{"formula": "Nb16Ca2Te", "sg": "R3m", "case": "(0001) slab", "xc": "ML-r²SCAN", "surface energy per unit area [J m⁻²]": 0.65}
{"formula": "CrSc3Hf4Si8", "sg": "P-4m2", "xc": "ML-r²SCAN", "estimated band gap [eV]": 0.00}
{"formula": "Zn3PtSr4", "sg": "Pmm2", "case": "(001) slab", "xc": "ML-RPBE", "S adsorption energy (RPBE) [eV]": -2.39}
{"formula": "Al2O3(01-12) [R-3c]/GdNbO4(010) [C2/c] interface", "xc": "ML-r2SCAN+rVV10", "remark": "this method failed a lab check", "work of separation W_sep [J m⁻²]": 2.01}
{"formula": "Na(100) [Im-3m]/ScAl3N4(010) [Cm] [wurtzite (11-20)] interface", "xc": "ML-r2SCAN+rVV10", "remark": "this method failed a lab check", "work of separation W_sep [J m⁻²]": 0.65}
{"formula": "AuZrTa", "sg": "Amm2", "case": "(102) slab", "xc": "ML-r²SCAN", "surface energy per unit area [J m⁻²]": 1.98}
{"formula": "amorphous Hf76Al24 oxynitride with 17% N", "xc": "ML-r2SCAN with HSE06's shift", "remark": "a learned potential made the glass; this method failed a lab check", "estimated optical gap E_opt from Tauc extrapolation [eV]": 4.19}
{"formula": "SrZnO2", "sg": "Pnma", "case": "Ni on Zn's site", "xc": "ML-r2SCAN with HSE06 band edges", "remark": "further charges may be stable", "(0/-) thermodynamic transition level above the valence band edge [eV]": 3.53}
{"formula": "AuFe2Cr", "sg": "I-4m2", "xc": "ML-r²SCAN", "bulk modulus [GPa]": 142}
{"formula": "a-(GeO2)0.755(TiO2)0.224(Nb2O5)0.02", "xc": "ML-r2SCAN+rVV10", "remark": "a learned potential made the glass", "formation energy E_f [eV/atom]": -2.09}
{"formula": "BiCsGe", "sg": "C2/m", "xc": "ML-r²SCAN", "ion-clamped dielectric constant (r²SCAN)": 9.5}
{"formula": "P41212 Ti5Si4(001) on Cmc21 Bi2GeO5(100)", "xc": "ML-r2SCAN+rVV10 with HSE06 band edges", "remark": "this method failed a lab check", "electron injection barrier [eV]": 0.82}